Approximate values from a learned model for known or invented materials (not simulated directly)

| Crystal | Space group | System | Method | Remark | Result |
|---|---|---|---|---|---|
| RbKMgH4 | Cmcm | - | ML-G0W0 with spin-orbit coupling | - | predicted energy band gap 5.7 eV |
| junction between Ge<sub>0.9375</sub>Sn<sub>0.0625</sub> and Si<sub>0.21875</sub>Ge<sub>0.78125</sub>, (001) orientation, at the in-plane lattice constant of Si<sub>0.72</sub>Ge<sub>0.28</sub> | - | - | ML-HSE06 + SOC | this method failed a lab check | ΔE<sub>c</sub> (Si<sub>0.21875</sub>Ge<sub>0.78125</sub> relative to Ge<sub>0.9375</sub>Sn<sub>0.0625</sub>) 0.0 eV |
| MgV3As4 | P-3m1 | - | ML-r2SCAN | - | shear modulus 59 GPa |
| TlAl<sub>3</sub>B<sub>4</sub>O<sub>12</sub> | C2/c | - | ML-r²SCAN+rVV10 | - | compression modulus 204 GPa |
| ZnSbAsO<sub>6</sub> | P4<sub>2</sub>nm | F<sub>O</sub> defect | ML-r²SCAN with HSE06 band edges | further charges may be stable | acceptor ionization energy (0/−) 3.0 eV |
| AlCoY | Pnma | (101) facet | ML-r2SCAN | - | ΔE_H<sub>2</sub>O* (r2SCAN) -0.9 eV |
| ThP (thorium monophosphide) | P6<sub>3</sub>/mmc | (0001) facet | ML-r2SCAN | - | surface energy per unit area 1.6 J/m² |
| InGa3O6 | P-1 | Si on Ga's site | ML-HSE06 | further charges may be stable | donor level (+/0) above E<sub>v</sub> 3.7 eV |
| Au<sub>2</sub>O<sub>3</sub>(110) [Fdd2] on top of ScPtSb(110) [F-43m], fit 2 | - | - | ML-r²SCAN+rVV10 | this method failed a lab check | work of separation per unit area 3.9 J/m² |
| W2AlLi3 | P4mm | (101) surface | an ML model of the study of adsorption in HSE06 (starting from r²SCAN's structures) | - | HSE06 adsorption energy of O -2.4 eV |
| Bi2Te2Se | R-3m | interstitial H | ML-DD-RSH-CAM | further charges may be stable | donor level (+/0) above E<sub>v</sub> 0.6 eV |
| AlLaSr<sub>2</sub>Ge<sub>2</sub>O<sub>9</sub> | P3m1 | - | ML-r²SCAN+U | - | shear modulus 118 GPa |
| SrSc<sub>3</sub>Ga<sub>6</sub>GePd | Cmcm | - | ML-r2SCAN | - | predicted energy band gap 0.0 eV |
| CaTiAl12Cd3Ru | Cmcm | (001) surface | ML-r2SCAN | - | surface energy per unit area 0.9 J/m² |
| Fm-3m CrN(100) on F-43m ZnS(100), fit 2 | - | - | ML-r²SCAN+rVV10 | this method failed a lab check | work of separation per unit area 1.0 J/m² |
| AgLi<sub>4</sub>F<sub>5</sub> | I4 | - | ML-r2SCAN | - | effective mass of holes 5 m₀ |
| CuPd(110) on BeO(10−10) (wurtzite structure) | - | - | ML-r²SCAN+rVV10 with HSE06 band edges | - | electron injection barrier 5.6 eV |
| a-Hf<sub>0.7</sub>Sc<sub>0.3</sub>O<sub>1.85</sub> deposited on 4H-SiC | - | - | ML-r²SCAN with hybrid band edges | a learned potential made the glass; this method failed a lab check | ΔE<sub>c</sub> (Hf<sub>0.7</sub>Sc<sub>0.3</sub>O<sub>1.85</sub> relative to 4H-SiC) 0.8 eV |
| interface between Cu<sub>3</sub>Se<sub>2</sub> and 4H-SiC(000-1) | - | - | ML-r²SCAN with HSE06 band edges | this method failed a lab check | electron injection barrier 1.8 eV |
| SrHfSc<sub>2</sub>O<sub>6</sub> | R-3 | - | ML-G0W0 with spin-orbit coupling | - | predicted energy band gap 7.1 eV |
| Hf2TaGeAsPt | Amm2 | (113) surface | ML-r2SCAN | - | work function φ 4.2 eV |
| glassy S-Ge-Sb (8 at.% Ge and 5 at.% Sb, balance S) | - | - | ML-r²SCAN+D3 | a learned potential made the glass | energy of formation per atom 0.0 eV/atom |
| Mo<sub>7</sub>PdFe<sub>8</sub>Te<sub>8</sub>O<sub>48</sub> | C2 | - | ML-r2SCAN | - | shear modulus 34 GPa |
| Ga<sub>14</sub>Ta<sub>3</sub>Na<sub>4</sub>Ge<sub>3</sub> | P4/mmm | - | ML-r2SCAN | - | shear modulus 36 GPa |
| a-SiO<sub>2</sub>/a-HfO<sub>2</sub> (oxide layer: 50% Be + 50% Ra) | - | - | ML-r2SCAN | a learned potential made the glass; this method failed a lab check; the HfO2 is largely crystalline | ΔV<sub>T</sub> -0.67 V |
| Cd<sub>3</sub>Cs<sub>2</sub>F<sub>8</sub> | C2/m | - | ML-r²SCAN+rVV10 | - | m<sub>e</sub>* 0.6 m₀ |
| single-layer GeSe in contact with Os(0001) | - | - | ML-r²SCAN+rVV10 with HSE06 band edges | this method failed a lab check | electron injection barrier 0.9 eV |
| a-Zr<sub>0.9</sub>La<sub>0.1</sub>O<sub>1.95</sub> deposited on GaN | - | - | ML-r²SCAN with hybrid band edges | a learned potential made the glass; this method failed a lab check | ΔE<sub>c</sub> (Zr<sub>0.9</sub>La<sub>0.1</sub>O<sub>1.95</sub> relative to GaN) 1.4 eV |
| RbSbP2Se7 | C2 | - | ML-r²SCAN+rVV10 | - | m<sub>e</sub>* 0.8 m₀ |
| Cs6K4Na5Sc5Cl30 | Fm-3m | interstitial Cl | ML-r²SCAN+rVV10 with HSE06 band edges | further charges may be stable | acceptor ionization energy (0/−) 1.9 eV |
| glassy Te-As-Ge (34 at.% As and 31 at.% Ge, balance Te) | - | - | ML-r²SCAN+rVV10 | a learned potential made the glass | mass density ρ<sub>m</sub> 5.2 g/cc |
| Rh(001) on VSi-ended V3Si(001) (A15 structure) | - | - | ML-r²SCAN+rVV10 | this method failed a lab check | interface separation energy 5.7 J/m² |